ML-r2SCAN+rVV10 predicts that rhombohedral B13C2(01-12)/cubic ScPtSb(110) (remark: this method failed a lab check) has a W_sep of 2.55 J/m^2.
ML-r2SCAN+rVV10 with HSE06 band edges predicts that Fe(110) on Zr-ended CaZrO3(010) (orthorhombic perovskite structure) has a ΦBn of 2.04 eV.
ML-r2SCAN+rVV10 predicts that Pm-3m KTaO3(110) on Fd-3m MgCu2(100), fit 3 (remark: this method failed a lab check) has a W_sep of 1.46 J/m^2.
ML-DFT-r2SCAN predicts that glassy silicon calcium boron titanium oxynitride (Si0.5Ca0.24B0.15Ti0.11O1.444N0.16) (remark: a learned potential made the glass) has a zero-frequency dielectric constant of 7.8.
ML-r2SCAN+rVV10 with HSE06 band edges predicts that chalcopyrite AgInTe2(001) with a tetragonal Ag2BaGeS4(001) overlayer has a valence band lineup (Ag2BaGeS4 measured from AgInTe2) of -0.17 eV.
ML-HSE06+SOC predicts that AlAs0.25Sb0.75/In0.0625Al0.625Ga0.3125As0.6875Sb0.3125 on InP(110) (remark: this method failed a lab check) has a valence band lineup (AlAs0.25Sb0.75 measured from In0.0625Al0.625Ga0.3125As0.6875Sb0.3125) of 0.24 eV.
an ML model of the study of a defect (r2SCAN, against HSE06's band edges) predicts that interstitial Ga in ZnP2 (space group P21/c) (remark: further charges may be stable) has an energy of formation of the defect with the Fermi energy at the gap centre, in the growth limit that favours it of 3.06 eV.
ML-r2SCAN+rVV10 gives the (11-20) facet of S2O (space group R3m) a surface formation energy of 0.16 J/m^2.
ML-DFT-r2SCAN predicts that Ca5C2Se (space group Cm) has a formation energy per atom of -0.60 eV/atom.
an ML model of a dielectric-dependent hybrid+SOC gives the β-(Al0.375Ga0.625)2O3/β-Al0.5In0.25Ga1.25O3 interface on β-Al0.5Ga1.5O3(010) (remark: this method failed a lab check) a valence band lineup (β-Al0.75Ga1.25O3 measured from β-Al0.5In0.25Ga1.25O3) of -0.10 eV.
ML-r2SCAN+D3 predicts that glassy Te0.62As0.19Si0.13Se0.06 (remark: a learned potential made the glass) has a predicted energy gap excluding band tails of 1.13 eV.
ML-DFT-r2SCAN predicts that C13H21NO2S2 (space group P21) has a shear modulus G of 4.64 GPa.
ML-DFT-r2SCAN gives the (120) surface of W5Si4 (space group Pnma) a surface formation energy of 2.12 J/m^2.
an ML model of a dielectric-dependent hybrid+SOC gives β-Al1.5In0.5O3/β-Al1.25Ga0.75O3 on β-Al0.75Ga1.25O3(010) (remark: this method failed a lab check) a valence band lineup (β-Al1.5In0.5O3 measured from β-Al1.25Ga0.75O3) of -0.15 eV.
an ML model of a dielectric-dependent hybrid+SOC gives the BiGaO3/KTaO3 interface on KNbO3(001) (remark: this method failed a lab check) a conduction band lineup (KTaO3 measured from BiGaO3) of -0.08 eV.
an ML model of the study of adsorption in HSE06 (starting from r2SCAN's structures) predicts that the (201) facet of Ag6InBa3Ge4B (space group P4mm) has a HSE06 adsorption energy of H of -0.42 eV.